Surrogate-model predictions

BaCu2O2 (001) [I41/amd] covered by TiSi2 (010) [Fddd] was studied in estimated r²SCAN+rVV10 (remark: this method failed a lab check: work of separation), where its ideal work of separation equals 2.28 J m-2. Within estimated r²SCAN+rVV10, Xe (111) [Fm-3m] covered by NiAs (10-10) [P63/mmc] (remark: this method failed a lab check: work of separation) is found to have an ideal work of separation of 0.17 J m-2.